ML-r2SCAN+rVV10 predicts that GeS2(001) on top of SnO2(100), coincidence cell 3 (remark: this method failed a lab check) has a work of separation W_sep of 0.22 J m⁻².